Estimates, from a fitted model

Each compound, then its ML-estimated bulk modulus B [GPa]
Na2FeSe2: 28.6
Na0.71Ni0.1Co0.9O2: 83
Al2NiS4: 52
HoO3Pr: 151
ZrB: 175
Ba2O5Tm2: 105
Hg3O4Tl2: 35.8
Bi12Ni4Tm (Im-3): 65
Ti3Pt0.68Au0.32 (Pm-3n): 162
Ba3Br8Lu2O20: 33.4
Fe0.82Mn0.18: 141
Al4As3P: 78
Ge3Mg2Mn2: 75
Li2Yb2: 17.8
Ba5Ga6Ge2Si6Zn2: 54
AgB: 122
Zn0.39B2Mg0.61: 150
Si0.8Co0.25Ru6.07W0.88: 293
Rb0.05Na2.95ScF6: 43.5
GaPV2: 149
LaSi3: 79
Ru2Sb: 195
AsCrTe3: 33.8
FePt0.94Pd0.06: 216